Properties predicted by machine learning for possibly hypothetical materials.

- KBr [Fm-3m, cubic]: ML-r2SCAN meta-GGA electronic dielectric permittivity εel (r2SCAN meta-GGA) 2.43
- HfNb2O7 [Pa-3, cubic]: ML-r2SCAN meta-GGA high-frequency relative permittivity 3.34
- LaVO4 [P21/c]: ML-r2SCAN meta-GGA electronic dielectric permittivity εel (r2SCAN meta-GGA) 4.21
- SrSc2Al7In5O22 [Imm2, orthorhombic]: ML-HSE06 hybrid DFT high-frequency relative permittivity 3.50
- NaTa3S8 [Ia-3, cubic]: ML-HSE06 hybrid DFT high-frequency relative permittivity 8.9
- ordered TlBr0.25Cl0.75 [Pmmm, orthorhombic]: ML-HSE06 hybrid DFT high-frequency relative permittivity 4.48
- YBiCo2Se5 [C2, monoclinic]: ML-HSE06 hybrid DFT high-frequency relative permittivity 9.5
- TeS2 [R-3m]: ML-HSE06+D3 high-frequency relative permittivity 13.9
- MgIrF6 [C222]: ML-HSE06 hybrid DFT high-frequency relative permittivity 2.41
- BeZn3FeSe5 [Cm]: ML-r2SCAN meta-GGA electronic dielectric permittivity εel (r2SCAN meta-GGA) 6.67
- CaNiB6O11 [P-1]: ML-HSE06, on the structure from r2SCAN+rVV10 HSE06 electronic dielectric constant 2.79
- CdGeI4 [C2/m, monoclinic]: ML-r2SCAN meta-GGA electronic dielectric permittivity εel (r2SCAN meta-GGA) 6.01
- MnCO3 [R-3c, rhombohedral]: ML-PBEsol+U high-frequency relative permittivity 3.31
- GdSnInO6 [P-31c, trigonal]: ML-r2SCAN+U and HSE06 high-frequency relative permittivity 4.02
- KMnIn2(PO4)3·2H2O [C2/c, monoclinic]: ML-HSE06 hybrid DFT high-frequency relative permittivity 2.64
- RbLi3Mn2O6 [Cmmm]: ML-r2SCAN meta-GGA high-frequency relative permittivity 4.78